Estimated by a model fitted to DFT

{"compound": "Fm-3m VN(100) on Fm-3m LaS(100)", "method": "surrogate r2SCAN+rVV10", "W_sep [J/m2]": 1.4}
{"compound": "hexagonal NaO(10-10) on tetragonal RbN3(100)", "method": "surrogate r2SCAN+rVV10", "W_sep [J/m2]": 0.9}
{"compound": "cubic MgAu(110) on tetragonal SnO2(101)", "method": "surrogate r2SCAN+rVV10", "remark": "this method failed a lab check: work of separation", "W_sep [J/m2]": 2.4}
{"compound": "P-43m Cu3VS4(100) on I-4 ZnGa2Se4(001)", "method": "surrogate r2SCAN+rVV10", "W_sep [J/m2]": 1.3}
{"compound": "mullite-type Bi2Al4O9(100) on orthorhombic PrScO3(001)", "method": "surrogate r2SCAN+rVV10", "W_sep [J/m2]": 0.9}
{"compound": "body-centered cubic Na(110) on inverse perovskite Ti3AlN(110)", "method": "surrogate r2SCAN+rVV10", "W_sep [J/m2]": 1.1}
{"compound": "Im-3m W(100) on P63/mcm Hf5Al3N(10-10)", "method": "surrogate r2SCAN+rVV10", "W_sep [J/m2]": 4.8}
{"compound": "F-43m GaAs(110) on I-4 ZnAl2Te4(100)", "method": "surrogate r2SCAN+rVV10", "W_sep [J/m2]": 0.3}
{"compound": "trigonal TiTe2(0001) on cubic PrH2(111)", "method": "surrogate r2SCAN+rVV10", "W_sep [J/m2]": 1.4}
{"compound": "tetragonal InGaAs2(001) [zincblende (100)] on rhombohedral NaInSe2(10-14)", "method": "surrogate r2SCAN+rVV10", "W_sep [J/m2]": 0.7}
{"compound": "P4/mbm Ta3B2(100) on Fm-3m TaC(100)", "method": "surrogate r2SCAN+rVV10", "W_sep [J/m2]": 4.4}
{"compound": "cubic YPd3(111) on cubic YZn(111)", "method": "surrogate r2SCAN+rVV10", "W_sep [J/m2]": 2.7}
{"compound": "tetragonal Sn(101) on hexagonal Be(10-10)", "method": "surrogate r2SCAN+rVV10", "W_sep [J/m2]": 1.6}
{"compound": "H-phase Ti2AlN(0001) on hexagonal MnTe(10-10)", "method": "surrogate r2SCAN+rVV10", "remark": "this method failed a lab check: work of separation", "W_sep [J/m2]": 2.3}
{"compound": "cubic ScAl3(110) on orthorhombic CaZrO3(100)", "method": "surrogate r2SCAN+rVV10", "remark": "this method failed a lab check: work of separation", "W_sep [J/m2]": 2.1}
{"compound": "orthorhombic Cd2GeAs4(001) on cubic pyrochlore Ca2Ta2O7(100)", "method": "surrogate r2SCAN+rVV10", "W_sep [J/m2]": 0.8}
{"compound": "orthorhombic Ru2Si(010) on tetragonal TiAl(001)", "method": "surrogate r2SCAN+rVV10", "W_sep [J/m2]": 5.2}
{"compound": "body-centered cubic V(100) on bct In(110)", "method": "surrogate r2SCAN+rVV10", "W_sep [J/m2]": 2.9}
{"compound": "Ta-terminated aluminium diboride-type TaB2(0001)/Ni(001) interface", "method": "surrogate r2SCAN+rVV10", "remark": "this method has passed no lab check, and failed one on pairs that react", "W_sep [J/m2]": 5.4}
{"compound": "monoclinic YNbO4(010) on B1 CdO(100)", "method": "surrogate r2SCAN+rVV10", "W_sep [J/m2]": 0.7}
{"compound": "AlB2-type ThNi2(0001) on tetragonal Ti2N(110)", "method": "surrogate r2SCAN+rVV10", "W_sep [J/m2]": 4.9}
{"compound": "cubic ZrRh3(111) on monoclinic NbSb2(10-1)", "method": "surrogate r2SCAN+rVV10", "W_sep [J/m2]": 2.6}
{"compound": "cubic MgTe2(110) on cubic SrF2(110)", "method": "surrogate r2SCAN+rVV10", "W_sep [J/m2]": 0.5}
{"compound": "pyrite-type PdAs2(100) on orthorhombic ZrSi(010)", "method": "surrogate r2SCAN+rVV10", "W_sep [J/m2]": 1.8}
{"compound": "Fd-3m LaNi2(111) on Fm-3m Rh(111)", "method": "surrogate r2SCAN+rVV10", "W_sep [J/m2]": 3.6}
{"compound": "Ir(111) on Mo-ended Mo3Si(001) (A15 structure)", "method": "surrogate r2SCAN+rVV10", "remark": "this method has passed no lab check, and failed one on pairs that react", "W_sep [J/m2]": 4.3}
{"compound": "orthorhombic Pd7Se4(010) on cubic Pd16S7(110)", "method": "surrogate r2SCAN+rVV10", "W_sep [J/m2]": 2.2}
{"compound": "tetragonal CuAl2(211) on tetragonal MnIr(110)", "method": "surrogate r2SCAN+rVV10", "W_sep [J/m2]": 4}
{"compound": "rhombohedral Pt3Te4(0001) on rhombohedral KHoS2(0001)", "method": "surrogate r2SCAN+rVV10", "remark": "this method failed a lab check: work of separation", "W_sep [J/m2]": 0.3}
{"compound": "cubic LaPb3(110) on hexagonal Co(10-10)", "method": "surrogate r2SCAN+rVV10", "W_sep [J/m2]": 2.4}
{"compound": "P63/mmc Cr2AlC(10-10) on I-42d AgInS2(101)", "method": "surrogate r2SCAN+rVV10", "remark": "this method failed a lab check: work of separation", "W_sep [J/m2]": 1.4}
{"compound": "Fm-3m InTe(100) on Pm-3m Ti3InN(100)", "method": "surrogate r2SCAN+rVV10", "W_sep [J/m2]": 2.2}